Estimated by a model fitted to DFT

| crystal | theory | remark | result |
|---|---|---|---|
| Hf (0001) on a HfO$_2$ (001) (tetragonal zirconia type) substrate | surrogate r2SCAN+rVV10 | this method failed a lab check: a work of adhesion's change between two substrates | interfacial cleavage energy 2.42 J/m^2 |
| β-Co (100) grown on hexagonal PtSn (10$\bar{1}$0) | surrogate r2SCAN+rVV10 | - | work of separation (WoS) 2.55 J/m^2 |